Surrogate-model predictions for known or invented materials (not simulated directly):

InAs channel with an a-Zr₀.₆Ga₀.₄O₁.₈ dielectric by ML-r2SCAN with hybrid band edges (remark: a learned potential made the glass; this method failed a lab check) -> conduction band discontinuity (Zr₀.₆Ga₀.₄O₁.₈ relative to InAs) 2.79 eV
CuAl2 on ZnO(0001) by ML-r²SCAN -> interface energy -3.90 J/m^2
In₀.₁₂₅Al₀.₆₈₇₅Ga₀.₁₈₇₅P/Ge₀.₈₇₅Si₀.₁₂₅ (substrate: GaAs₀.₁₂₅P₀.₈₇₅(001)) by ML-HSE06 + spin-orbit coupling (remark: this method failed a lab check) -> Ec(Si₀.₁₂₅Ge₀.₈₇₅) - Ec(In₀.₁₂₅Al₀.₆₈₇₅Ga₀.₁₈₇₅P) 0.17 eV
Sc₄Ti₃MoC₆ (I4/mmm) by ML-r²SCAN -> bulk resistivity at room temperature 54 μΩ·cm